Estimates, from a fitted model

Each compound, then its ML-estimated volume per atom [Å^3]
B6Ni3O2: 8.21
Re3O8: 12.70
Mn2F4.8Cl0.2: 13.29
BiLaO3 (Pnma): 16.43
Be1.2N2SrZn0.8: 13.03
BaH9BrO5: 11.17
CF10I3O4: 15.34
La2RuSi2: 22.5